crystal & space group & case & functional & remark & result \\
\hline
InGaAs (50% In)/In$_{0.0625}$Al$_{0.9375}$As$_{0.25}$Sb$_{0.75}$ interface, (001) orientation, at the in-plane lattice constant of Al$_{0.8125}$Ga$_{0.1875}$Sb & - & - & ML-HSE06+SOC & this method failed a lab check & E$_{c}$(In$_{0.0625}$Al$_{0.9375}$As$_{0.25}$Sb$_{0.75}$) - E$_{c}$(In$_{0.5}$Ga$_{0.5}$As) 1.20 eV \\
Ba8AuAl2 & C2/m & - & ML-DFT (r2SCAN) & - & plasma frequency 1.38 eV \\
Y5AgAuO12 & C2/m & (40-1) surface, from the bulk band edges & ML-DFT (r2SCAN) & - & ionization potential 6.18 eV \\
K$_{2}$PuF$_{4}$Cl$_{2}$ & C2/m & - & ML-hybrid DFT (HSE06) & - & predicted band gap 3.53 eV \\